Output of a DFT surrogate for materials that may not exist (not simulated directly):

monolayer GeSe supported on Os(10-10) was studied in ML-r²SCAN+rVV10 with HSE06 band edges (remark: this method failed a lab check), where its electron Schottky barrier equals 0.8 eV.